Machine-learning estimates, not calculations

compound & symmetry & case & method & remark & result \\
\hline
polar orthorhombic HfO2 & - & complex of a Hf vacancy and a Co interstitial & ML-HSE06 & - & neutral complex dissociation energy 7.26 eV \\
4H-SiC & - & Ag on Si's site next to N on C's site & ML-HSE06 & shallow levels aren't counted & thermodynamic -1/-2 level above the valence band 1.95 eV \\
theta-Al2O3 & C2/m & P-on-O substitution next to the Ni_Al substitutional defect & ML-estimated HSE06 & - & energy released by the reaction Ni_Al(+1) + P_O(+3) → Ni_Al–P_O(+4) 2.64 eV \\